Estimated by a model fitted to DFT

Task: estimate the estimated r²SCAN+rVV10 result for Zr5Al3C (10-10) grown on CdAs2O6 (10-10) (remark: this method failed a lab check: work of separation).
Answer: work of separation 4.44 J/m²

Q: What does estimated r²SCAN+rVV10 give for DyH2 (111) grown on Ti3AlC2 (0001)?
A: The work of separation is 2.55 J/m².